Output of a DFT surrogate for known or invented materials

Sr8Sb5I in I-4 by ML-r2SCAN+rVV10 shifted to the HSE06 gap => V-number 5.42
YTlO2F2 in Pmmn, #59 by ML-r2SCAN+rVV10 shifted to the HSE06 gap => V-number 17.6
BaAs2O6 in P212121 by ML-r2SCAN shifted to the HSE06 gap => V-number 52.0
KHF2 (potassium bifluoride) in I4/mcm, #140 by ML-r2SCAN shifted to the HSE06 gap => V-number 120
Ni2Ge(FeO3)2 in R-3 by ML-r2SCAN+U+rVV10 shifted to the HSE06 gap => V-number 14.6
Tl2U3O8(BrO3)4 in P-1 by ML-r2SCAN shifted to the HSE06 gap => V-number 24.2
Nb2O5 (niobium pentoxide) in Cmcm, #63 by ML-r2SCAN shifted to the HSE06 gap => V-number 25.1
La3TaO4S3 in Pna21, #33 by ML-r2SCAN shifted to the HSE06 gap => V-number 18.2
AgCo2AlF8 in C2/m, #12 by ML-r2SCAN+U shifted to the HSE06 gap => V-number 60.5
KAlNH in P21/c, #14 by ML-r2SCAN shifted to the HSE06 gap => V-number 25.6
Ag3In(VO4)2 in C2/m, #12 by ML-r2SCAN shifted to the HSE06 gap => V-number 18.1
Cd4Ge3O10 in I4/mmm by ML-r2SCAN shifted to the HSE06 gap => V-number 26.2